Estimated by a model fitted to DFT

We ran ML-estimated HSE06 on the nearest-neighbour pair of Be occupying one Zr site and an extra O atom between lattice sites in HfZrO4 [Pc] (an ordered alloy) and found that its complex binding energy, Be_Zr(+1) + O_i(0) → Be_Zr–O_i(+1) is 2.06 eV.
We ran surrogate HSE06 on Ba in place of one Ga atom paired with a Sn_Ga substitution in crystalline InGaZnO4, with Ga and Zn ordered in rows (remark: shallow levels aren't counted) and found that its transition level above valence band (+1/0) is 0.87 eV.
We ran estimated HSE06 on substitutional N on the O site as a nearest neighbour of one Ca atom in place of a host Mg atom in rock-salt MgO and found that its binding energy (positive if they attract) (Ca_Mg(0) + N_O(+1) → Ca_Mg–N_O(+1)) is 0.11 eV.
We ran ML-predicted HSE06 on Fe at a site normally held by Ga with Cd occupying one Ga site as its nearest neighbour in β-Ga2O3 and found that its binding energy associated with Cd_Ga(+1) + Fe_Ga(+1) → Cd_Ga–Fe_Ga(+2) is 0.08 eV.
When a nearest-neighbor pair of phosphorus at an oxygen site and fluorine replacing an oxygen atom in monoclinic ZrO2 is calculated with estimated HSE06, the binding energy for F_O(+1) + P_O(+5) → F_O–P_O(+6) is -0.45 eV.
When the nearest-neighbour configuration of C at a site normally held by O and one Ca atom in place of a host Si atom in α-quartz SiO2 [P3221] is calculated with ML-HSE06 (remark: shallow levels aren't counted), the -1/-2 thermodynamic level (from VBM) is 5.76 eV.
When Si(i) in the -2 charge state in Cu2O (cuprite) is calculated with estimated r2SCAN, the diffusion barrier is 0.88 eV.
We ran ML-predicted HSE06 hybrid DFT on vanadium in an interstitial position adjacent to substitutional germanium in cubic diamond (carbon) and found that its pairing energy (positive means attraction) for (Ge<sub>C</sub>-vanadium<sub>i</sub>)<sup>2+</sup> from Ge<sub>C</sub><sup>0</sup> + vanadium<sub>i</sub><sup>2+</sup> is 0.26 eV.
We ran estimated HSE06 on As on O's site next to N on O's site in B4 ZnO and found that its energy released by the reaction As_O(0) + N_O(-1) → As_O–N_O(-1) is 0.37 eV.
When a Mg_Al substitution paired with a Mn interstitial in 2H-AlN is calculated with ML-predicted HSE06 (remark: shallow levels aren't counted), the 0/-1 thermodynamic level (from VBM) is 3.89 eV.
When In at a Ga site paired with Ta replacing a Ga atom in wurtzite GaN [P63mc] is calculated with surrogate HSE06 (remark: shallow levels aren't counted), the E(+2/+1) − E_VBM is 2.5 eV.
When Al substituting for Si beside Ag at a Si site in 4H-SiC [P63mc] is calculated with surrogate HSE06, the E_B (neutral) is 0.52 eV.
When a Cl_O substitution next to substitutional Se on the O sublattice in wurtzite BeO is calculated with ML-estimated HSE06, the binding energy (positive if they attract) (Cl_O(+1) + Se_O(+1) → Cl_O–Se_O(+2)) is -0.23 eV.
We ran ML-predicted HSE06 on a single Sc atom replacing La as a nearest neighbour of the Li_i defect in rhombohedral LaAlO3 and found that its Fermi-level-dependent binding energy at the conduction band's bottom is 0.35 eV.
When the N_Te–V_Te complex, q = +3 in zinc-blende CdTe is calculated with ML-r2SCAN, the hopping barrier for long-range diffusion is 1.28 eV.
When the Y_B–V_B complex carrying total charge +3 in BAs (zinc-blende) is calculated with ML-predicted r2SCAN, the hopping barrier for long-range diffusion is 3.9 eV.
When C substituting for N immediately neighbouring the Fe_i defect in h-BN [P63/mmc] is calculated with ML-predicted HSE06, the neutral-state association energy is 3.28 eV.
When a nearest-neighbor pair of a Li interstitial and substitutional Ga on the Si sublattice in SiGe, ordered as zinc blende (the real alloy is random) is calculated with ML-HSE06, the binding energy with the Fermi level at mid-gap is 0.43 eV.
We ran ML-estimated HSE06 on substitutional N on the As site in the first coordination shell of a single Ga vacancy in CuAu-I ordered InGaAs2 (an ordered alloy) and found that its energy gain upon N_As(0) + v_Ga(-2) → N_As–v_Ga(-2) is 0.41 eV.
When a complex of O on the N sublattice and Sb on the Si sublattice at nearest-neighbour separation in orthorhombic Si2N2O is calculated with surrogate HSE06, the binding energy (attraction positive) for O_N(+1) + Sb_Si(-1) → O_N–Sb_Si(0) is 2.89 eV.
We ran estimated HSE06 on the S_O-V_O complex in α-Al2O3 (remark: shallow levels aren't counted) and found that its +4/+2 thermodynamic level below the CBM is 7.21 eV.
We ran ML-HSE06 on Be on Si's site next to Ga on Si's site in diamond cubic Si [Fd-3m] (remark: shallow levels aren't counted) and found that its thermodynamic -1/-2 level above the valence band is 0.48 eV.
When an extra, interstitial Fe atom beside a Si atom occupying a Hf site in polar orthorhombic HfO2 is calculated with ML-predicted HSE06 (remark: shallow levels aren't counted), the location of ε(+1/0) above the valence band edge is 3.71 eV.
We ran ML-predicted HSE06 on interstitial F as a nearest neighbour of the N_i defect in bixbyite In2O3 [Ia-3] (remark: shallow levels aren't counted) and found that its thermodynamic +1/0 level above the valence band is 1.68 eV.
We ran estimated HSE06 on Cu substituting for Ga paired with Mg in place of one Ga atom in zinc-blende GaAs and found that its binding energy for all-neutral constituents is 0.16 eV.
We ran estimated HSE06 on an O vacancy paired with a Cu interstitial in rutile GeO2 [P42/mnm] (remark: shallow levels aren't counted) and found that its thermodynamic charge transition level (+1/0) from the valence band is 3.62 eV.
We ran surrogate HSE06 on the B_Mo-Mo_i pair in 2H-MoS2 and found that its binding energy of the pair in charge state 0 is 2.94 eV.
When a single Br atom replacing O with interstitial Co as its nearest neighbour in antiferrodistortive SrTiO3 is calculated with ML-predicted HSE06 (remark: shallow levels aren't counted), the transition level for +3/+2 relative to the VBM is 2 eV.
When an interstitial H atom immediately neighbouring P at a site normally held by O in rutile TiO2 [P42/mnm] is calculated with estimated HSE06, the binding energy associated with P_O(-1) + H_i(+1) → P_O–H_i(0) is 0.38 eV.
We ran ML-HSE06 on the O monovacancy and Be at an interstitial site on neighbouring sites in hexagonal La2O3 (remark: shallow levels aren't counted) and found that its distance of the +2/+1 level below the conduction band is 1.03 eV.
When interstitial Ca atoms in charge state +2 in YOF [R-3m] (rhombohedral) is calculated with surrogate r2SCAN, the migration enthalpy is 1.75 eV.
When the Ag_Hf-Zr_Hf complex in zircon-type HfSiO4 is calculated with surrogate HSE06 (remark: shallow levels aren't counted), the thermodynamic -2/-3 level above the valence band is 2.16 eV.